Neural-network predictions:

[ML-r2SCAN+rVV10 with HSE06 band edges] P4/mmm TiAlN2(001) [rock salt (100)] on Fm-3m Rb2Te(110) (remark: this method failed a lab check): n-type Schottky barrier = 0.26 eV
[ML-r2SCAN+rVV10 with HSE06 band edges] P63/mmc Cr2AlC(0001) on Pm-3m LaAlO3(110) (remark: this method failed a lab check): n-type Schottky barrier = 0.78 eV
[ML-r2SCAN+rVV10 with HSE06 band edges] P-6m2 NbN(10-10) on I-42d MgSiP2(110) (remark: this method failed a lab check): n-type Schottky barrier = 0.80 eV
[ML-r2SCAN+rVV10 with HSE06 band edges] Pnma Pd3B(110) on P42/mnm MgTa2O6(101), fit 2 (remark: this method failed a lab check): n-type Schottky barrier = 1.08 eV
[ML-r2SCAN+rVV10 with HSE06 band edges] P63/mmc Zn(0001) on R-3 ZnSnF6(01-12) (remark: this method failed a lab check): n-type Schottky barrier = -0.02 eV
[ML-r2SCAN+rVV10 with HSE06 band edges] Pmmn Cu3Al(001) on P41212 TeO2(101) (remark: this method failed a lab check): n-type Schottky barrier = 1.43 eV
[ML-r2SCAN+rVV10 with HSE06 band edges] Immm Nb3B4(001) on Pnnm SnAs2(001) (remark: this method failed a lab check): n-type Schottky barrier = 0.49 eV
[ML-r2SCAN+rVV10 with HSE06 band edges] I41/amd Mo2N(001) on Pm-3m CsCl(110) (remark: this method failed a lab check): n-type Schottky barrier = 1.69 eV
[ML-r2SCAN+rVV10 with HSE06 band edges] P63/mmc Ru2B3(10-10) on F-43m TiCoSb(110) (remark: this method failed a lab check): n-type Schottky barrier = 0.58 eV
[ML-r2SCAN+rVV10 with HSE06 band edges] P21/m ZrTe3(001) on Fm-3m LiF(100) (remark: this method failed a lab check): n-type Schottky barrier = 5.58 eV
[ML-r2SCAN+rVV10 with HSE06 band edges] Pm-3n Mo3Ga(110) on I4/mmm Rb2HgO2(001) (remark: this method failed a lab check): n-type Schottky barrier = 0.79 eV
[ML-r2SCAN+rVV10 with HSE06 band edges] R-3m PtCoO2(01-12) on Pm-3m Rb3AuO(110) (remark: this method failed a lab check): n-type Schottky barrier = 0.83 eV
[ML-r2SCAN+rVV10 with HSE06 band edges] Pa-3 CuS2(110) on F-43m GaAs(110) (remark: this method failed a lab check): n-type Schottky barrier = 0.94 eV
[ML-r2SCAN+rVV10 with HSE06 band edges] Cmcm NiB(010) on P-3m1 Ge2As2Te5(0001) (remark: this method failed a lab check): n-type Schottky barrier = 0.11 eV
[ML-r2SCAN+rVV10 with HSE06 band edges] Fm-3m Cu(111) on P213 FeSi(100) (remark: this method failed a lab check): n-type Schottky barrier = 0.82 eV
[ML-r2SCAN+rVV10 with HSE06 band edges] Im-3m Na(110) on P63/mmc Al5C3N(0001) (remark: this method failed a lab check): n-type Schottky barrier = 0.20 eV
[ML-r2SCAN+rVV10 with HSE06 band edges] Cmcm ZrSi2(010) on I41/a SrWO4(001) (remark: this method failed a lab check): n-type Schottky barrier = 0.96 eV
[ML-r2SCAN+rVV10 with HSE06 band edges] Cmcm TiSi2(010) on P2/c ScNbO4(010) (remark: this method failed a lab check): n-type Schottky barrier = 0.73 eV
[ML-r2SCAN+rVV10 with HSE06 band edges] P63/mmc Nb2GaC(0001) on Fm-3m KF(100) (remark: this method failed a lab check): n-type Schottky barrier = 1.55 eV
[ML-r2SCAN+rVV10 with HSE06 band edges] Fm-3m Cu(111) on F-43m BAs(110) (remark: this method failed a lab check): n-type Schottky barrier = 1.34 eV
[ML-r2SCAN+rVV10 with HSE06 band edges] P213 CoSi(110) on P41212 SiO2(101) (remark: this method failed a lab check): n-type Schottky barrier = 3.25 eV
[ML-r2SCAN+rVV10 with HSE06 band edges] Pm-3m VIr3(100) on Fm-3m MgO(100) (remark: this method failed a lab check): n-type Schottky barrier = 2.99 eV
[ML-r2SCAN+rVV10 with HSE06 band edges] P63/mcm Ti5Si3(10-10) on P63/m Si3N4(10-10) (remark: this method failed a lab check): n-type Schottky barrier = 3.13 eV
[ML-r2SCAN+rVV10 with HSE06 band edges] I41md NbP(001) on P63/mmc WS2(0001) (remark: this method failed a lab check): n-type Schottky barrier = 0.65 eV
[ML-r2SCAN+rVV10 with HSE06 band edges] Fd-3m LaPt2(110) on F-43m AlSb(110) (remark: this method failed a lab check): n-type Schottky barrier = 1.01 eV
[ML-r2SCAN+rVV10 with HSE06 band edges] P63/mmc Mg(0001) on Fddd BaAu2P4(111) (remark: this method failed a lab check): n-type Schottky barrier = 0.27 eV
[ML-r2SCAN+rVV10 with HSE06 band edges] P-6m2 MoP(10-11) on R-3m RbLuS2(0001) (remark: this method failed a lab check): n-type Schottky barrier = 3.02 eV
[ML-r2SCAN+rVV10 with HSE06 band edges] R-3m Ti5Al2C3(0001) on R-3c InF3(0001) (remark: this method failed a lab check): n-type Schottky barrier = 0.17 eV
[ML-r2SCAN+rVV10 with HSE06 band edges] Fm-3m Pd(111) on R-3m RbLuS2(0001) (remark: this method failed a lab check): n-type Schottky barrier = 3.05 eV
[ML-r2SCAN+rVV10 with HSE06 band edges] P6422 TaSi2(0001) on R-3m RbHoSe2(10-14) (remark: this method failed a lab check; 4f levels left out): n-type Schottky barrier = 0.85 eV
[ML-r2SCAN+rVV10 with HSE06 band edges] P42/mnm RuO2(100) on Fm-3m GeTe(110) (remark: this method failed a lab check): n-type Schottky barrier = 0.46 eV
[ML-r2SCAN+rVV10 with HSE06 band edges] Pm-3m RuAl(110) on P21/c NdCuS2(001) (remark: this method failed a lab check; 4f levels left out): n-type Schottky barrier = 0.89 eV